# A fitted model's guesses for known or invented materials (not first-principles results)

Sr2V3O9 (P21, no. 4), 300 K | ML-r2SCAN+U | lattice thermal diffusivity: 0.52 mm²/s